A machine-learned model estimated all of the following values to approximate the stated functional; they are not calculations or measurements. Some random noise has been added.

The work of separation (relaxed separated slabs minus the joined interface, per unit area, with the impurity on its preferred side) that estimated r2SCAN+rVV10 assigns to the Rh(111)/tetragonal zirconia-type HfO2(001) junction incorporating 7.9e14 atoms/cm² of H (remark: this method failed a lab check: a work of adhesion's change between two substrates) is about 1.0 J/m².
For the NiAl(110)/baddeleyite-type HfO2(111) stack with an amount of Zr equivalent to 1/4 ML between the layers (remark: not checked against measurements), we find the estimated r2SCAN relaxed work of separation to be about 1.4 J/m².
Going by estimated r2SCAN, the work of separation for Sb(0001) on CoSi(001) (FeSi structure) with Mg at 2.00 monolayer coverage trapped beneath the film (remark: not checked against measurements) should be about 1.0 J/m².
If estimated r2SCAN is used for Sb(0001) bonded to WO2(111) (tugarinovite structure) with O at 2.14 monolayer coverage in between (remark: not checked against measurements), the resulting film-substrate work of separation (including relaxation, with the impurity remaining on the surface where it is more stable) is about 0.4 J/m2.
For an overlayer of TiN(001) on Mo-ended CuAl2-type Mo2B(001) with Mn at an areal density of 8.2 nm^-2 at the buried interface (remark: this method has passed no lab check, and failed one on pairs that react), the work of separation (relaxed, with the impurity staying on whichever surface gives the lower energy) at the estimated r2SCAN+rVV10 level of theory is about 3.7 J/m2.
According to estimated r2SCAN+rVV10, the work of adhesion (energy per area to part the interface into relaxed surfaces, leaving the impurity where the energy is lower) for an overlayer of TiN(001) on rhombohedral perovskite-type LaAlO3(11-20) with 4.9 atoms/nm² of O at the buried interface (remark: this method failed a lab check: a work of adhesion's change between two substrates) equals about 2.5 J/m2.
Using estimated r2SCAN+rVV10, we find that the relaxed work of separation (cost per unit area of detaching the film, with the impurity on the more favourable face) for a layer of Ni(001) on a substrate of SrO(001) (rock salt structure) with 3.8 atoms of Cl per square nanometre sandwiched between them (remark: this method failed a lab check: a work of adhesion's change between two substrates) is 0.7 J/m2.
Result for Ir(001)/Nb2C(01-11) (anti-CdI2 structure) with 9.0 atoms of O per square nanometre between film and substrate (remark: not checked against measurements), estimated r2SCAN level, work of separation (relaxed separated slabs minus the joined interface, per unit area, with the impurity on its preferred side): 1.03 J/m2.
We report the estimated r2SCAN+rVV10 relaxed adhesion energy (work per area to split the interface, minimized over which surface keeps the impurity) for Pd(001) on W-ended W2B(001) (CuAl2 structure) with a sheet density of 8.1e14 H atoms per cm² where the two meet (remark: this method has passed no lab check, and failed one on pairs that react) as about 4.35 J/m².
Entry for the TiN(001)-on-TaN-ended ε-Fe2N-type Ta2N(11-21) interface carrying 6.9 atoms of O per square nanometre (remark: this method has passed no lab check, and failed one on pairs that react): estimated r2SCAN+rVV10 work of separation (relaxed, with the impurity staying on whichever surface gives the lower energy) = about 1.3 J/m².
Estimated r2SCAN+rVV10 puts the relaxed adhesion energy (work per area to split the interface, minimized over which surface keeps the impurity) for a film of Au(111) on rutile-type RuO2(101) with Cl at an areal density of 8.2 nm^-2 at the interface (remark: this method has passed no lab check, and failed one on pairs that react) at 0.95 J/m².
The estimated r2SCAN prediction for the relaxed work of adhesion of the W(110)/monazite-type LaPO4(010) interface after the addition of a sheet density of 9.3e14 B atoms per cm² (remark: not checked against measurements) is 0.4 J/m².
At the estimated r2SCAN+rVV10 level, the relaxed separation work (lower of the values for leaving the impurity on the film or on the substrate) for NiAl(110)/Ti-ended aluminium diboride-type TiB2(0001) with an amount of B equivalent to 0.19 ML between film and substrate (remark: this method has passed no lab check, and failed one on pairs that react) is about 4.3 J/m².
The value we adopt for the estimated r2SCAN relaxed separation energy per unit area of a film of Ru(0001) on MgO(001) (rock salt structure) with Si at 1/2 monolayer coverage at the interface (remark: not checked against measurements) is 0.58 J/m².
Turning to a film of Sb(0001) on Ni2Si(100) (Co2Si structure) with 1.0e15 Ti atoms per square centimetre at the interface (remark: not checked against measurements), the estimated r2SCAN relaxed film-substrate work of separation amounts to 2.1 J/m2.
Here the relaxed separation energy per unit area for In(101) deposited over 6.0e14 B atoms per square centimetre on Hf-ended orthorhombic perovskite-type SrHfO3(101) (remark: this method failed a lab check: a work of adhesion's change between two substrates) is given by estimated r2SCAN+rVV10 as 0.95 J/m².
For CuAu(101) bonded to monoclinic tungsten trioxide-type WO3(001) with Si at 10.2 atoms per nm² in between (remark: this method failed a lab check: a work of adhesion's change between two substrates), the estimated r2SCAN+rVV10 impurity-modified work of separation is 1.3 J/m2.
Our estimated r2SCAN+rVV10 estimate of the relaxed separation energy per unit area for NiAl(110) in contact with fluorite-type CoSi2(110) across an interface containing a sheet density of 5.9e14 Cl atoms per cm² (remark: this method has passed no lab check, and failed one on pairs that react) is about 0.4 J/m2.
